Machine-learning estimates, not calculations

estimated r²SCAN+rVV10 gives Pm-3m TbZn(110)/Fm-3m Ag(100) an interfacial work of separation of 2.21 J/m2.

estimated r²SCAN+rVV10 gives P4/mmm CoPt(001)/I4/mcm Fe2B(211) an interfacial work of separation of 4.46 J/m2.

estimated r²SCAN+rVV10 gives Pm-3m ScPt(110)/R-3c Ni3C(10-14) an interfacial work of separation of 3.68 J/m2.

estimated r²SCAN+rVV10 predicts that I41/amd Sn(110) on Pm-3m TaIr3(111) has an interfacial work of separation of 2.97 J/m2.

estimated r²SCAN+rVV10 gives Pnma BaCu2S2(101)/P-3m1 AgScSe2(10-10) an interfacial work of separation of 1.59 J/m2.

estimated r²SCAN+rVV10 predicts that Fm-3m LaSe(100) on Fd-3m Y2Ti2O7(100) (remark: this method failed a lab check: work of separation) has an interfacial work of separation of 1.4 J/m2.

estimated r²SCAN+rVV10 predicts that Pm-3m CsPbBr3(110)/F-43m GaSb(110) has an interfacial work of separation of 0.35 J/m2.

estimated r²SCAN+rVV10 gives R-3m NaInSe2(10-14)/Pnma SrHfO3(010) an interfacial work of separation of 1.12 J/m2.

estimated r²SCAN+rVV10 predicts that I4/mmm TiAl3(101) on I4/mmm TiGa3(001) has an interfacial work of separation of 3.01 J/m2.

estimated r²SCAN+rVV10 predicts that Pm-3m ScRh3(100)/I-42m Cu2CdSiTe4(001) (remark: this method failed a lab check: work of separation) has an interfacial work of separation of 2.4 J/m2.

estimated r²SCAN+rVV10 predicts that Fd-3m Ti2C(100)/R-3m CuFeO2(01-12) (remark: this method failed a lab check: work of separation) has an interfacial work of separation of 2.72 J/m2.

estimated r²SCAN+rVV10 gives Pm-3m CuAu3(110) on Pnma LaFeO3(110) (remark: this method failed a lab check: work of separation) an interfacial work of separation of 1.26 J/m2.

estimated r²SCAN+rVV10 gives the CoAl(110)–Y2Si2O7(111) interface (remark: this method failed a lab check: a work of adhesion's change between two substrates) an interfacial work of separation of 0.99 J/m2.

estimated r²SCAN+rVV10 predicts that P4/nmm NaMgAs(001)/R-3m Sb2Te3(0001) has an interfacial work of separation of 0.33 J/m2.

estimated r²SCAN+rVV10 gives P6322 Ni3N(0001)/Fm-3m Ca(111) an interfacial work of separation of 3.24 J/m2.

estimated r²SCAN+rVV10 predicts that Pm-3m ThTe(110)/P-421c Pd4Se(001) has an interfacial work of separation of 3.58 J/m2.